Surrogate-model predictions

Task: estimate the estimated HSE06 result for the Be_Hf-Zr_Hf complex in monoclinic HfO2 (remark: shallow levels aren't counted).
Answer: +1/0 level, VBM-referenced 0.72 eV